* orthorhombic CdLuAsS (Pnma): ML-DD-r²SCANH with spin-orbit coupling predicted band gap 1.54 eV
* tetragonal CuPt₄ (P4/mmm): ML-DFT (r2SCAN) enthalpy of formation -0.07 eV atom⁻¹
* amorphous As69Mg18Y13 oxynitride with 26% N: an ML model of a learned potential ρ_mass 4.20 g/cm3
* largely disordered Al/ZrO₂ interface: ML-DFT (r2SCAN) (remark: a learned potential made the glass) work of separation W_sep without relaxation 2.26 J m⁻²